Calculated results with some random noise added

{"compound": "monoclinic HfO2", "space_group": "P21/c", "system": "single In atom replacing Hf next to Ba at a site normally held by Hf", "method": "approximate HSE06", "remark": "the host may rearrange around Ba_Hf–In_Hf(-1)", "location of ε(-1/-3) above the valence band edge [eV]": 2.26}
{"compound": "θ-Al2O3", "system": "N on O's site next to a vacancy of O", "method": "approximate HSE06", "energy of the +1/-1 transition above the valence band top [eV]": 3.56}